Predictions of a model fitted to DFT for materials that may not exist:

TaAuSi in Pnma, No. 62
functional: ML-r²SCAN
estimated band gap: 0.00 eV